Values estimated by a neural network for known or invented materials (not first-principles results)

* La6VBi2N (space group Fm-3m, cubic): ML-r²SCAN+rVV10 position of the reflectivity dip 523 nm
* ordered Ta0.25Nb0.75V2 (space group P3m1, trigonal): ML-r²SCAN position of the reflectivity dip 560 nm
* Y2Sc4CdB13Rh3 (space group P4/mmm, tetragonal): ML-r²SCAN position of the reflectivity dip 518 nm
* CaPtIn2 (space group Cmcm, orthorhombic): ML-r²SCAN position of the reflectivity dip 560 nm
* LaGaAl3 (space group I4mm): ML-r²SCAN position of the reflectivity dip 508 nm
* TiNbSb4 (space group I4/mcm, tetragonal): ML-r²SCAN position of the reflectivity dip 495 nm
* La2PtAl (space group P21/m, monoclinic): ML-r²SCAN position of the reflectivity dip 414 nm
* LaRhAgAu (space group R-3m, rhombohedral): ML-r²SCAN position of the reflectivity dip 557 nm
* Hf4Zr4Bi2AsP (space group Amm2, orthorhombic): ML-r²SCAN position of the reflectivity dip 423 nm
* Ga4V7Ge6 (space group Im-3m, cubic): ML-r²SCAN position of the reflectivity dip 482 nm
* Sr8CoSn3As16Pt12 (space group P4mm, tetragonal): ML-r²SCAN position of the reflectivity dip 485 nm
* Sc4AgSnN (space group Cmcm, orthorhombic): ML-r²SCAN position of the reflectivity dip 471 nm
* La6Y3Te2Se6S (space group I-4m2, tetragonal): ML-r²SCAN+rVV10 position of the reflectivity dip 497 nm
* SrIn2Ga (space group Amm2, orthorhombic): ML-r²SCAN position of the reflectivity dip 688 nm
* LaTaAl8Zn6 (space group P4/mmm, tetragonal): ML-r²SCAN position of the reflectivity dip 539 nm
* Y2ThC (space group C2/m, monoclinic): ML-r²SCAN+rVV10 position of the reflectivity dip 485 nm
* Mo2Ni6BC (space group P-1, triclinic): ML-r²SCAN position of the reflectivity dip 517 nm
* BaGd2Ru (space group P-1, triclinic): ML-r²SCAN position of the reflectivity dip 516 nm
* LaPdMgGe2 (space group P4/nmm, tetragonal): ML-r²SCAN position of the reflectivity dip 576 nm
* SrPd3Sc5 (space group Cmcm, orthorhombic): ML-r²SCAN position of the reflectivity dip 417 nm
* TiAgAuZn (space group F-43m): ML-r²SCAN position of the reflectivity dip 509 nm
* CaAl2ZnNiPd (space group P4/mmm, tetragonal): ML-r²SCAN position of the reflectivity dip 496 nm
* Ba2Pd2Ga3 (space group Cmcm, orthorhombic): ML-r²SCAN position of the reflectivity dip 513 nm
* Y5RhAu4 (space group P4/mmm, tetragonal): ML-r²SCAN position of the reflectivity dip 451 nm